# Machine-learning estimates for materials that may not exist (not calculations)

| crystal | space group | functional | average interband ε₂ between 800 and 2500 nm |
|---|---|---|---|
| Nd2Co2As | Immm | ML-r²SCAN | 26.9 |
| MgPd4PtSb | Pmm2 | ML-r²SCAN | 41.9 |
| SrIr3B | Imma | ML-r²SCAN | 42.7 |
| GaAl12 | R-3 | ML-r²SCAN | 93.5 |
| ZrNb3Bi3SbTe9S3 | Fm-3m | ML-r²SCAN | 13.9 |
| ZrAu2Mo2 | R-3m | ML-r²SCAN | 39.2 |
| Sr3YReRuO3 | P2_1/c | ML-r²SCAN | 8.1 |
| NiBi3Pd2S3 | P-6m2 | ML-r²SCAN | 32.5 |
| Ta5Al2CoNi2Mo4 | Pmm2 | ML-r²SCAN | 50.0 |
| Pd3Cu2Ti | Cmmm | ML-r²SCAN | 35.3 |
| BaPd3Zn9 | C2/m | ML-r²SCAN | 54.1 |
| Hf6CO2F3 | Ia-3 | ML-r²SCAN | 21.5 |
| ZrSc3Ni2 | P6/mmm | ML-r²SCAN | 37.7 |
| Ca3Zn2Pt2 | C2/m | ML-r²SCAN | 32.6 |
| Ti4Zn7Sn2N4 | Fm-3m | ML-r²SCAN | 43.9 |
| Au2Ge2Pd | P2_1/m | ML-r²SCAN | 58.2 |